Estimates for ideal, clean interfaces

ML-predicted r2SCAN+rVV10 predicts that Zn(0001) on RhSi(110) (FeSi structure) (remark: this method has passed no lab check, and failed one on pairs that react) has a work of separation of 1.92 J m-2.
ML-predicted r2SCAN+rVV10 gives YPt3(100) on a SrHg(100) substrate a work of separation of 3.32 J m-2.
ML-predicted r2SCAN+rVV10 predicts that R-3m Y2C(0001) on P63/mmc VP(10-10) has a work of separation of 2.73 J m-2.
ML-predicted r2SCAN+rVV10 predicts that NiB(111) on an YMg(110) substrate has a work of separation of 2.98 J m-2.
ML-predicted r2SCAN+rVV10 gives Ti5Te4(100) on a cubic C(110) substrate (remark: this method failed a lab check: work of separation) a work of separation of 1.86 J m-2.
ML-predicted r2SCAN+rVV10 gives Cr3C2(001) on a ThTe(110) substrate a work of separation of 3.12 J m-2.
ML-predicted r2SCAN+rVV10 predicts that Pmmn TaNi3(001) on Fdd2 PtF4(100) (remark: this method failed a lab check: work of separation) has a work of separation of 2.41 J m-2.
ML-predicted r2SCAN+rVV10 gives a Rh(111) coating on Al-terminated AlB2(0001) (aluminium diboride structure) (remark: this method has passed no lab check, and failed one on pairs that react) a work of separation of 5.14 J m-2.
ML-predicted r2SCAN+rVV10 gives ZrH2(101) on a SrGd2O4(001) substrate (remark: this method failed a lab check: work of separation) a work of separation of 1.23 J m-2.
ML-predicted r2SCAN+rVV10 gives Ni3C(10-14) on a RuTe2(100) substrate (remark: this method failed a lab check: work of separation) a work of separation of 2.34 J m-2.
ML-predicted r2SCAN+rVV10 gives P21/c Pd7Se2(10-1) on Fm-3m AgCl(100) (remark: this method failed a lab check: work of separation) a work of separation of 1.25 J m-2.
ML-predicted r2SCAN+rVV10 gives YB2(10-11) on a HfTe5(010) substrate a work of separation of 1.02 J m-2.
ML-predicted r2SCAN+rVV10 gives VP(10-10) on an YF3(010) substrate (remark: this method failed a lab check: work of separation) a work of separation of 0.29 J m-2.
ML-predicted r2SCAN+rVV10 gives I4/m Nb5Se4(110) on I4/mmm SrO2(001) (remark: this method failed a lab check: work of separation) a work of separation of 2.23 J m-2.
ML-predicted r2SCAN+rVV10 gives LaTe(100) on a NdTe(100) substrate a work of separation of 1.2 J m-2.
ML-predicted r2SCAN+rVV10 gives Hf2S(0001) on a Ru(0001) substrate a work of separation of 5.18 J m-2.
ML-predicted r2SCAN+rVV10 gives Pt(111) on TiO2(001) (brookite structure) (remark: this method failed a lab check: a work of adhesion's change between two substrates) a work of separation of 1.18 J m-2.
ML-predicted r2SCAN+rVV10 predicts that I-42m Cu2CdSiTe4(001) on F-43m CdS(110) has a work of separation of 0.52 J m-2.
ML-predicted r2SCAN+rVV10 predicts that Cu(100) on a Ti2InN(0001) substrate has a work of separation of 4.15 J m-2.
ML-predicted r2SCAN+rVV10 predicts that R-3c Ni3C(11-23) on P-3m1 PdTe2(0001) has a work of separation of 2.09 J m-2.
ML-predicted r2SCAN+rVV10 predicts that LuN(100) on a Bi2TeO6(010) substrate has a work of separation of 2.03 J m-2.
ML-predicted r2SCAN+rVV10 predicts that Pbcn Mo2C(101) on Fm-3m Cs2PtCl6(111) (remark: this method failed a lab check: work of separation) has a work of separation of 1.53 J m-2.
ML-predicted r2SCAN+rVV10 predicts that Au(111) on a SrS2(100) substrate (remark: this method failed a lab check: work of separation) has a work of separation of 1.09 J m-2.
ML-predicted r2SCAN+rVV10 gives InSe(0001) [P6_3/mmc] on an InGaO3(10-10) substrate a work of separation of 0.31 J m-2.
ML-predicted r2SCAN+rVV10 predicts that FeRh(100) on an AgGaS2(101) substrate (remark: this method failed a lab check: work of separation) has a work of separation of 2.63 J m-2.
ML-predicted r2SCAN+rVV10 predicts that LaCu2(10-10) on a SrGa4(103) substrate has a work of separation of 2.26 J m-2.
ML-predicted r2SCAN+rVV10 predicts that CuSe2(010) on an Y3Ge4(001) substrate has a work of separation of 2.02 J m-2.
ML-predicted r2SCAN+rVV10 gives Ti3Se4(10-10) on a ZrTe2(0001) substrate a work of separation of 0.89 J m-2.
ML-predicted r2SCAN+rVV10 gives a Sn(100) coating on VN(110) (rock salt structure) (remark: this method has passed no lab check, and failed one on pairs that react) a work of separation of 1.75 J m-2.
ML-predicted r2SCAN+rVV10 gives NaI(100) on a GaSb(110) substrate a work of separation of 0.18 J m-2.
ML-predicted r2SCAN+rVV10 predicts that Rh(001) on CoO-ended PtCoO2(01−11) (delafossite structure) (remark: this method has passed no lab check, and failed one on pairs that react) has a work of separation of 2.98 J m-2.
ML-predicted r2SCAN+rVV10 gives Li2Te(111) on a RbDyS2(10-14) substrate a work of separation of 0.62 J m-2.